At 300 K, Gd₁.₂Sc₀.₈Se₃ has an ML-estimated band gap of 0.83 electronvolts. At 300 K, P-62c BaErBS₃F₂ has an ML-estimated band gap of 2.76 electronvolts. At 300 K, Cu₂Cd₀.₆Zn₀.₄SnS₄ has an ML-estimated band gap of 1.52 electronvolts. At 300 K, Ni₂Os₃O₈ has an ML-estimated band gap of 0.56 electronvolts. At 300 K, Cmc2₁ SrTa₂In₂O₉ has an ML-estimated band gap of 3.52 electronvolts. At 300 K, I-42d CrCuSe₁.₈₈S₀.₁₂ has an ML-estimated band gap of 1.11 electronvolts. At 300 K, InGaCu0.96Ag0.04S3.5 has an ML-estimated band gap of 1.82 electronvolts. At 300 K, I4/mmm Sr5Hf4Se13 has an ML-estimated band gap of 0.79 electronvolts. At 300 K, Ba₅BiO₆ has an ML-estimated band gap of 2.81 electronvolts. At 300 K, CdAg2GeTe4 has an ML-estimated band gap of 0.54 electronvolts. At 300 K, Tm(TlTe)₃ has an ML-estimated band gap of 0.86 electronvolts. At 300 K, ZnY₂S₄ has an ML-estimated band gap of 2.53 electronvolts. At 300 K, LiGa₀.₈₃In₀.₁₇Te₂ has an ML-estimated band gap of 2.20 electronvolts. At 300 K, RbGaSe₃ has an ML-estimated band gap of 2.39 electronvolts. At 300 K, CsTlSe₂ has an ML-estimated band gap of 1.59 electronvolts. At 300 K, Rb₈SiS₆ has an ML-estimated band gap of 2.49 electronvolts.